# ML estimates for known or invented materials (not simulated directly)

[ML-r2SCAN] InGaAs2(001) contacted by AuPb2: interface energy E_int = 0.57 J/m^2
[ML-r2SCAN] Ga on 6H-SiC(000-1): interface energy E_int = 1.42 J/m^2
[ML-r2SCAN] AlGaN2(000-1) contacted by Zr3Au: interface energy E_int = -0.61 J/m^2
[ML-r2SCAN] diamond(110) contacted by WB2: interface energy E_int = 4.39 J/m^2